Ba3Tb2Gd2O8 [P1] by ML-r²SCAN => energy separation to the next conduction band of the same spin 0.27 eV
Na4CrTaO6 [C2] by ML-r²SCAN+U => energy separation to the next conduction band of the same spin 0.06 eV
monoclinic Cu10WSe7O33 [P21/m] by ML-r²SCAN+rVV10 => energy separation to the next conduction band of the same spin 0.01 eV
orthorhombic Mn2(PO4)(OH) [Pnnm] by ML-r²SCAN+U => energy separation to the next conduction band of the same spin 0.77 eV
tetragonal Zn5Ni3Sn2O10 [P42/m] by ML-r²SCAN+U => energy separation to the next conduction band of the same spin 0.21 eV
NiNF [C2/m] by ML-r²SCAN => energy separation to the next conduction band of the same spin 0.33 eV
orthorhombic PaGeV2O8 [Cmm2] by ML-r²SCAN+U => energy separation to the next conduction band of the same spin 0.06 eV
rhombohedral Ca2ZnIrO6 [R-3] by ML-r²SCAN => energy separation to the next conduction band of the same spin 0.28 eV